crystalline MoTaN$_{2}$/HfO$_{2}$ stack, with 7 O/nm² at the interface | ML-DFT-r2SCAN (remark: a learned potential made the glass) | unrelaxed work of separation: 4.23 J/m^2
AgScO$_{2}$(01$\bar{1}$2) (R$\bar{3}$m) covered by Sc$_{2}$C(01$\bar{1}$1) (P$\bar{3}$m1) | ML-r²SCAN+rVV10 (remark: this method failed a lab check) | work per unit area to separate the interface into two free surfaces: 2.50 J/m^2
Si(110) (Fd$\bar{3}$m) covered by ZrS$_{2}$(0001) (P$\bar{3}$m1), fit 3 | ML-r²SCAN+rVV10 with HSE06 band edges | E$_{v}$(ZrS$_{2}$) - E$_{v}$(Si): -0.53 eV
Zr2Si (I4/mcm), Si and Zr on each other's sites, charge: 0 | ML-DFT-r2SCAN | total energy change on exchanging the positions of two nearby atoms: 4.70 eV
TiTe on AlAs(001) | ML-DFT-r2SCAN | interface energy per unit area: 0.47 J/m^2
RhPb/AlGaN$_{2}$(10$\bar{1}$0) | ML-r²SCAN with HSE06 band edges (remark: this method failed a lab check) | electron barrier height: 2.29 eV
FeGaSi (Pmmm) | ML-r²SCAN, quasi-harmonic to first order | mean linear thermal expansion coefficient at 300 K from r2SCAN: 11.0 ppm/K
Ir$_{3}$Rh/Al$_{2}$O$_{3}$ stack | ML-DFT-r2SCAN (remark: a learned potential made the glass; this method failed a lab check) | metal gate effective work function: 4.95 eV
film of Ir(001) on NaF(110) | ML-r²SCAN+rVV10 with HSE06 band edges | electron barrier height: 3.98 eV
amorphous In$_{0.75}$Ga$_{0.19}$Sn$_{0.06}$O$_{1.53}$ | ML-DFT-r2SCAN (remark: a learned potential made the glass) | static relative permittivity ε$_{r}$: 15.4
Ge$_{2}$O$_{6}$Zr (No. 15), Nb substituting for Zr (NbZr) | ML-DFT-HSE06 (remark: further charges may be stable) | (+1/0) charge transition level above the VBM: 4.09 eV
amorphous Fe$_{0.64}$Ni$_{0.13}$B$_{0.23}$ | ML-DFT-r2SCAN (remark: a learned potential made the glass) | density ρ: 7.46 g/cm3
CCo$_{5}$Fe$_{6}$Si$_{4}$Zr$_{5}$ (No. 193), (10$\bar{1}$2) face | ML-DFT-r2SCAN | specific surface energy: 2.36 J/m^2
film of TiN(001) on InTaO$_{4}$(010) | ML-r²SCAN+rVV10 (remark: this method failed a lab check) | reversible work per unit area to separate the interface into two free surfaces: 1.58 J/m^2
Ca$_{4}$Sb$_{2}$O(001) (I4/mmm) covered by RbHgF$_{3}$(100) (Pm$\bar{3}$m) | ML-r²SCAN+rVV10 with HSE06 band edges | E$_{v}$(RbHgF$_{3}$) - E$_{v}$(Ca$_{4}$Sb$_{2}$O): -2.40 eV
Ca$_{3}$O$_{7}$Sn$_{2}$ (No. 63), O$_{i}$ diffusion, path: the easiest | ML-HSE06 on a learned potential's paths | diffusion barrier: 1.21 eV
monolayer MoSi2N4 on TaC(100) | ML-r²SCAN+rVV10 | unrelaxed work of separation W$_{sep}$: 0.48 J/m^2
Co$_{8}$Cu$_{2}$In$_{5}$V$_{5}$ (No. 8) | ML-DFT-r2SCAN | formation enthalpy: 0.00 eV/atom
CoLaPdY (No. 38) | ML-DFT-r2SCAN | bulk elastic modulus: 65 GPa
Ca$_{3}$In$_{2}$O$_{6}$ (No. 139), (114) face, from the bulk band edges | ML-DFT-HSE06 | ionization potential (IP): 4.96 eV
crystalline TiZrN$_{2}$/Al$_{2}$O$_{3}$ stack | ML-DFT-r2SCAN (remark: a learned potential made the glass) | unrelaxed work of separation: 1.57 J/m^2
Ge$_{6}$Nb$_{10}$P (No. 162), (2$\bar{1}$$\bar{1}$1) face | ML-RPBE | E$_{ads}$(H) from RPBE: -0.81 eV
Fe6As4O15 (P-1), (010) surface | ML-DFT-r2SCAN | ionization potential (IP): 4.84 eV
RhSn$_{2}$/InP(001) | ML-r²SCAN with HSE06 band edges (remark: this method failed a lab check) | electron barrier height: 0.40 eV
MoN(10$\bar{1}$0) (P6$_{3}$mc)/Sr$_{2}$ZnN$_{2}$(001) (I4/mmm) stack | ML-r²SCAN+rVV10 with HSE06 band edges (remark: this method failed a lab check) | electron barrier height: 0.46 eV
amorphous Ge$_{0.4}$As$_{0.13}$Te$_{0.47}$ | ML-r²SCAN+D3 (remark: a learned potential made the glass) | predicted band gap excluding tail states: 0.97 eV
P4/nmm HfSiS(001) on P63mc AlN(11-20) | ML-r²SCAN+rVV10 (remark: this method failed a lab check) | work per unit area to separate the interface into two free surfaces: 0.55 J/m^2
amorphous SiAlO$_{x}$N$_{y}$ (Si:Al = 90:10, O:N = 53:47) | ML-r²SCAN+rVV10 (remark: a learned potential made the glass) | density ρ: 2.75 g/cm3
YBi3Ta12O36 (Cm), O vacancy, in the growth that favours it most | ML-r²SCAN with HSE06 band edges (remark: further charges may be stable) | formation energy (E$_{F}$ = E$_{g}$/2): 0.27 eV
BaMn$_{2}$O$_{11}$Ru$_{4}$ (No. 186) | ML-DFT-r2SCAN (remark: without LO-TO splitting) | highest Γ-point phonon frequency: 676 1/cm
InNb$_{3}$O$_{18}$Sc$_{2}$Sr$_{6}$ (No. 146) | ML-DFT-r2SCAN (remark: without LO-TO splitting) | highest Γ-point phonon frequency: 843 1/cm
Sb$_{3}$Se$_{6}$Y (No. 14) | ML-r²SCAN, averaged at 300 K, over all directions | direction-averaged hole mass: 0.99 m0